These calculated values have been blurred a little, so none is exact

AlN (aluminum nitride), germanium atom occupying an aluminum lattice site next to a germanium atom occupying an aluminum lattice site / approximate DFT-HSE06 (remark: the host may rearrange around Ge_Al–Ge_Al(-2)) / E_b (> 0 is attractive) for Ge_{Al}^-1 + Ge_{Al}^-1 ⇌ (Ge_{Al}–Ge_{Al})^-2 0.54 eV
MgO (magnesia), Mn_{i} migration, doubly positive, unpaired electrons: 5 / approximate DFT-HSE06 / 3D migration barrier 0.54 eV
ZnTe (zinc telluride), chlorine atom occupying a tellurium lattice site next to a chlorine atom occupying a tellurium lattice site / approximate DFT-HSE06 (remark: the host may rearrange around Cl_Te–Cl_Te(-2); the host may rearrange around Cl_Te(-1)) / E_b (> 0 is attractive) for Cl_{Te}^-1 + Cl_{Te}^-1 ⇌ (Cl_{Te}–Cl_{Te})^-2 -0.18 eV
cubic C (carbon) (Fd-3m), substitutional germanium next to substitutional oxygen / approximate DFT-HSE06 / E_b (> 0 is attractive) for Ge_{C}^0 + O_{C}^-1 ⇌ (Ge_{C}–O_{C})^-1 2.4 eV